# Machine-learning estimates for materials that may not exist

Calculations on KPbCr2F9 (P-1) with ML-r2SCAN+U and HSE06 yield a static dielectric constant of 10.5.
With ML-r2SCAN+rVV10 and PBEsol+U, we obtain for Rb$_{2}$Se$_{5}$ (P2$_{1}$2$_{1}$2$_{1}$) a static dielectric constant of 9.4.